A fitted model's guesses for materials that may not exist (not first-principles results)

- Au10Ag2Al2CaSr2 (No. 10): ML-DFT-r2SCAN elastic shear modulus 24.9 GPa
- LaAg5Cd7 (Imm2): ML-DFT-r2SCAN elastic shear modulus 24.4 GPa
- NaRhGeO4 (P4122): ML-DFT-r2SCAN elastic shear modulus 67 GPa
- Y2Mg14Zr3ScO17 (R3m): ML-r²SCAN+rVV10 elastic shear modulus 108 GPa
- Bi2LaS3 (No. 71): ML-DFT-r2SCAN elastic shear modulus 14.5 GPa
- potassium tin iodide (KSnI3) (No. 62): ML-DFT-r2SCAN elastic shear modulus 6.1 GPa
- TaCO4 (No. 136): ML-r²SCAN+rVV10 elastic shear modulus 60 GPa
- TmYSe3 (P21/m): ML-DFT-r2SCAN elastic shear modulus 27.6 GPa
- GaTa4PdCa (No. 119): ML-DFT-r2SCAN elastic shear modulus 45.8 GPa
- La2IrCu (P21/m): ML-DFT-r2SCAN elastic shear modulus 16.6 GPa
- VUN2 (No. 62): ML-DFT-r2SCAN elastic shear modulus 142 GPa
- Mg3CdS4 (I4/mmm): ML-DFT-r2SCAN elastic shear modulus 52 GPa
- Pd4Tb2Ge3 (No. 2): ML-DFT-r2SCAN elastic shear modulus 46.9 GPa
- Pr3AlO6 (Cmc21): ML-r²SCAN+rVV10 elastic shear modulus 59 GPa
- Al13Ni2 (No. 139): ML-DFT-r2SCAN elastic shear modulus 48.4 GPa
- Bi3Ca4Na (No. 47): ML-DFT-r2SCAN elastic shear modulus 19.9 GPa